Surrogate-model predictions

Calculations on cubic Ta3Al2C(100) on an orthorhombic CaSO4(010) substrate with ML-predicted r²SCAN+rVV10 (remark: this method failed a lab check: work of separation) yield a work per unit area to separate the interface into two free surfaces of 1.14 J m⁻².